A fitted model's guesses for materials that may not exist.

ML-r2SCAN+rVV10 with HSE06 band edges run on cubic SnTe(100) covered by cubic Nb3Pt(100) (remark: this method failed a lab check) finished: Schottky barrier Φn = 0.41 eV
ML-r2SCAN+rVV10 with HSE06 band edges run on Immm V3B4(001) on I-42d SiO2(001) (remark: this method failed a lab check) finished: Schottky barrier Φn = 3.04 eV
ML-r2SCAN+rVV10 with HSE06 band edges run on cubic GaP(110) covered by cubic ScB12(110) (remark: this method failed a lab check) finished: Schottky barrier Φn = 1.04 eV
ML-r2SCAN+rVV10 with HSE06 band edges run on orthorhombic CaZrO3(100) covered by L21 Co2FeGa(110) (remark: this method failed a lab check) finished: Schottky barrier Φn = 1.68 eV
ML-r2SCAN+rVV10 with HSE06 band edges run on cubic SrTiO3(100) covered by cubic YSb(100), coincidence cell 2 (remark: this method failed a lab check) finished: Schottky barrier Φn = 0.18 eV
ML-r2SCAN+rVV10 with HSE06 band edges run on tetragonal MgH2(100) covered by tetragonal YSi2(001) (remark: this method failed a lab check) finished: Schottky barrier Φn = 1.66 eV
ML-r2SCAN+rVV10 with HSE06 band edges run on Fm-3m Cu(100) on Pbcn AlTaO4(010) (remark: this method failed a lab check) finished: Schottky barrier Φn = 1.25 eV
ML-r2SCAN+rVV10 with HSE06 band edges run on tetragonal WO3(001) covered by fcc Au(100) (remark: this method failed a lab check) finished: Schottky barrier Φn = -0.40 eV
ML-r2SCAN+rVV10 with HSE06 band edges run on P-62m Pd2Si(0001) on I41/amd TiO2(112) (remark: this method failed a lab check) finished: Schottky barrier Φn = 0.18 eV
ML-r2SCAN+rVV10 with HSE06 band edges run on Rb2PtO2(001) [Immm] covered by cubic Laves phase PrPt2(100), coincidence cell 2 (remark: this method failed a lab check; 4f levels left out) finished: Schottky barrier Φn = 0.91 eV
ML-r2SCAN+rVV10 with HSE06 band edges run on tetragonal BaSrTi2O6(100) [perovskite (110)] covered by hexagonal AlB2(10-12) (remark: this method failed a lab check) finished: Schottky barrier Φn = 0.11 eV
ML-r2SCAN+rVV10 with HSE06 band edges run on tetragonal BaTiO3(100) covered by hexagonal Zr(10-10), coincidence cell 2 (remark: this method failed a lab check) finished: Schottky barrier Φn = 0.08 eV